crystal  space group  functional  remark  gap slope with pressure [meV/GPa]
FeLaF6  Fm-3m  ML-r²SCAN  -  2
Ac5In3O12  Ia-3d  ML-r²SCAN  -  15
SrHo3Sc5Si2S17  Pnma  ML-r²SCAN  4f levels left out  -18
ordered In0.875Ga0.125P  F-43m  ML-r²SCAN+rVV10  -  81
RuLiO3  R3c  ML-r²SCAN  -  -5
MgTiTeO6  P-31c  ML-r²SCAN  -  6
Ru3IrY2Sr6O18  P3m1  ML-r²SCAN  -  -6
CaSr3Ba2O6  C2/m  ML-r²SCAN+rVV10  -  -21
ScBO3  R-3c  ML-r²SCAN  -  23
Mo6Cr5Sc4F40  C2/c  ML-r²SCAN+U+rVV10  -  -6
Cs2Sb6I3Br3Cl8  R3  ML-r²SCAN+U+rVV10  -  -98
SnCo2Zn2GeF16  R3m  ML-r²SCAN+U  -  3
GeSe  R3  ML-r²SCAN+rVV10  -  -168
Tc3CuAl2H6Br26  P21  ML-r²SCAN+rVV10  -  -56
Li2MnTe2WO10  P21/c  ML-r²SCAN  -  -41
K2SbAsS4  Pc  ML-r²SCAN+rVV10  -  -78
NiK2Si4O10  P-1  ML-r²SCAN+U  -  12
CrB6S4O8  R-3  ML-r²SCAN  -  -1
Zn2TiO4  P4122  ML-r²SCAN  -  0
BaCaS2  P63/mmc  ML-r²SCAN+rVV10  -  -34
LaNbAs2O12S  Cmc21  ML-r²SCAN  -  28
Rb2BaMgP2O8  C2/c  ML-r²SCAN  -  105
V3ScO9  C2/c  ML-r²SCAN  -  14
K2CaP4O12  P4/nbm  ML-r²SCAN  -  59